Estimates, from a fitted model

Each compound, then its ML-estimated band gap [electronvolts]
KInS1.2Te0.8O6: 4.16
Rb3SBr [Pm-3m]: 3.27
Tb5Fe2HO11: 2.32
PbMo0.71W0.29O4: 3.43
Ba0.3Sr1.7ZnWO6: 3.64
Nd7MgFe8O24: 2.12
RbBaLa5O9: 4.87
Gd0.99Te0.01VO4: 3.75
AgBa2Er3S7: 2.38
Ta0.5Hf0.5N0.13O1.87: 2.90
Mn2Nb2ZnCuSe9: 1.19
Sr2CeSbO6: 2.38
rhombohedral RbGdTe2 [R-3m]: 2.32
Sm2P2SO10: 6.70
Rb2CdNb2Se11: 1.49
Li2MgGeS4: 3.43
Bi2Te1.4559O0.364S1.1192I0.02: 0.35
NdNbSe4: 1.00
Zn2Bi2SeS4: 1.32
Ag2GeP2: 0.88
La4AlBiS9: 2.02
Ag2SeI6: 1.27
Sr4Y3Ge3Se9Cl11: 2.61
Mg2Ge0.07Si0.93: 0.81